Properties predicted by machine learning for known or invented materials (not calculations)

[ML-HSE06] C6H10O6 [C2], Al-for-C substitution (remark: further charges may be stable): ε(0/-) − E_v = 3.15 eV
[ML-r²SCAN+rVV10 with HSE06 band edges] SiSeS [Cmmm], N-for-Si substitution (remark: further charges may be stable): ε(0/-) − E_v = 1.39 eV
[ML-r²SCAN with HSE06 band edges] Cu2MoTe4 [I-42m], Sb-for-Te substitution (remark: further charges may be stable): ε(0/-) − E_v = 0.32 eV
[ML-r²SCAN+rVV10 with HSE06 band edges] W2MoSe6 [P-6m2], F-for-Se substitution (remark: further charges may be stable): ε(0/-) − E_v = 1.47 eV
[ML-HSE06] Hf3N4 [P21/m], native N interstitial (remark: further charges may be stable): ε(0/-) − E_v = 0.97 eV
[ML-HSE06] Ge3N4 [Fd-3m], Ni-for-N substitution (remark: further charges may be stable): ε(0/-) − E_v = 2.45 eV
[ML-r²SCAN+rVV10 with HSE06 band edges] Sr5Al2Sb6 [Pnma], Ba on Sb's site (remark: further charges may be stable): ε(0/-) − E_v = 0.39 eV
[ML-r²SCAN with HSE06 band edges] Cd2Te3O8 [C2/c], N-for-Te substitution (remark: further charges may be stable): ε(0/-) − E_v = 1.62 eV
[ML-r²SCAN+rVV10 with HSE06 band edges] AgBi2S3Cl [P21/m], Pb-for-Bi substitution (remark: further charges may be stable): ε(0/-) − E_v = 0.02 eV
[ML-r²SCAN+rVV10 with HSE06 band edges] SrGeMoSe4 [P21/m], Nb-for-Mo substitution (remark: further charges may be stable): ε(0/-) − E_v = 0.57 eV
[ML-r²SCAN+rVV10 with HSE06 band edges] MgAl2S4 [R-3m], Ti-for-Al substitution (remark: further charges may be stable): ε(0/-) − E_v = 2.60 eV
[ML-r²SCAN with HSE06 band edges] Ca2C [Fm-3m], B-for-C substitution (remark: further charges may be stable): ε(0/-) − E_v = 0.96 eV